Approximate values from a learned model for materials that may not exist (not first-principles results):

ML-DFT (r2SCAN) predicts that Sr$_{15}$Ir$_8$Ru$_4$Pt$_3$ (P4/mmm) has a reflectance (550 nm) of 48.8 %.

ML-DFT (r2SCAN) predicts that V2ZnAl5 (P-4m2) has a reflectance (550 nm) of 50.2 %.

ML-DFT (r2SCAN) gives Nb$_2$Rh$_2$Pd (C2/m) a reflectance (550 nm) of 60.6 %.

ML-DFT (r2SCAN) gives Zr$_3$Ru$_4$Ge (P-3m1) a reflectance (550 nm) of 50.5 %.

ML-DFT (r2SCAN) predicts that Y4TiAl40Fe6 (P-6m2) has a reflectance (550 nm) of 60.1 %.

ML-DFT (r2SCAN) predicts that Y$_2$Mn$_3$Al (R-3m) has a reflectance (550 nm) of 51.9 %.

ML-DFT (r2SCAN) predicts that Sb$_2$Rh$_2$In (P4/mbm) has a reflectance (550 nm) of 51.9 %.

ML-DFT (r2SCAN) predicts that ScTi$_2$Si$_2$ (P4/mbm) has a reflectance (550 nm) of 49.2 %.